{"compound": "orthorhombic PbBr₂(001)/trigonal Ge₂As₂Te₅(0001)", "method": "ML-r²SCAN+rVV10 with HSE06 band edges", "valence band offset E_v(PbBr₂) − E_v(Ge₂As₂Te₅) [eV]": -1.95}
{"compound": "(100)-oriented IrGeTe surface", "space_group": "P2₁/c", "system": "from the bulk band edges", "method": "ML-HSE06 hybrid DFT", "ionisation energy [eV]": 5.37}
{"compound": "Ga3Ti on amorphous Al2O3 with 7 O/nm² between them", "method": "ML-r2SCAN meta-GGA", "remark": "a learned potential made the glass; this method failed a lab check", "effective gate work function φ_m,eff [eV]": 4.77}
{"compound": "amorphous In–Ga–Sn–O (20.2 at.% In, 17.9 at.% Ga, 1.6 at.% Sn and 60.3 at.% O)", "method": "ML-r²SCAN+rVV10", "remark": "a learned potential made the glass", "gravimetric density [g cm⁻³]": 6.22}
{"compound": "cubic GaP(110) on top of cubic SrS(100)", "method": "ML-r²SCAN+rVV10", "remark": "this method failed a lab check", "work per unit area to separate the interface into two free surfaces [J/m^2]": 0.37}
{"compound": "Ca5LaSiSbN2", "space_group": "Pmmm", "system": "(120) surface", "method": "ML-r2SCAN meta-GGA", "work function [eV]": 2.35}
{"compound": "ScHf₂Fe₃", "space_group": "P4/mmm", "method": "ML-r2SCAN meta-GGA", "compression modulus [GPa]": 128}
{"compound": "amorphous Ge–Zn–Ta–O (30.72 at.% Ge, 2.73 at.% Zn, 0.68 at.% Ta and 65.87 at.% O)", "method": "ML-r²SCAN+rVV10", "remark": "a learned potential made the glass", "Young's modulus [GPa]": 45.6}